Estimates, from a fitted model

For each compound: ML-estimated bandgap [eV]; ML-estimated formation enthalpy per atom [eV/atom]
NbCu3Se0.38S3.62: 2.49, -0.70
Cs2MnTe3 (Pnma): 1.08, -0.86
CsZn0.1W1.9O6: 3.26, -2.27
Nb0.7Ta0.3BO4: 4.33, -2.89
Cs2TiAg1.88Cu0.12S4: 2.41, -1.14
CuIn0.94Al0.06Se2 (I-42d): 1.06, -0.54
BMoO3: 2.37, -2.27
Li2GeSe3: 2.17, -0.88